Machine-learned estimates follow: all values approximate what the named method would give, and none is a calculation or measurement. Some random noise has been added.

Evaluating the interstitial detachment energy (cost of moving the added interstitial far from the cluster, all species neutral) for the complex formed when an interstitial Au atom joins the vacancy-centred Sn3V cluster in germanium with ML-estimated HSE06 gives 3.2 eV.
Note on a pair of adjacent defects in SiGe (F-43m) comprising Ni at a site normally held by Ge and F occupying one Si site: defect binding energy (pair and separate parts all uncharged, positive means bound) with ML-estimated HSE06 is 1.9 eV.
Note that the ML-estimated HSE06 pair binding energy (neutral charge states, negative if unbound) for one Ni atom in an interstitial position captured by a single vacancy in Si is 3.71 eV.
Using ML-estimated HSE06, we find that the binding energy for the nearest-neighbour pair of an extra Zr atom between lattice sites and a substitutional Sc atom in silicon (remark: all defects neutral) is about 2.5 eV.
What does ML-estimated HSE06 give for the neutral binding energy (referenced to the two isolated neutral defects, positive if pairing is favoured) of the 1NN complex of the Mg_Ge substitutional defect with Ag substituting for Si in SiGe? about 1.3 eV.
The ML-estimated HSE06 value of the defect-pair binding energy for the Ba_Ge substitutional defect next to a single Ca atom replacing Si in SiGe, ordered as zinc blende (the real alloy is random) (remark: all defects neutral) is 2.5 eV.
Question: For a vacant lattice site with a single Ni interstitial as its nearest neighbour in silicon, what is the association energy (energy released on pairing, with all species neutral) in ML-estimated HSE06? Answer: 3.96 eV.
We report the ML-estimated HSE06 pairing energy (isolated neutral defects minus neutral pair, positive if bound) for silicon with Cu substituting for Si sitting right next to the Br-on-Si substitution as about 2.72 eV.
The ML-estimated HSE06 functional places the interstitial trapping energy (energy before capture minus energy after, neutral charge states throughout) for the defect in Si made by adding W at an interstitial site to a dopant-vacancy complex of composition Ge3V at about 2.84 eV.
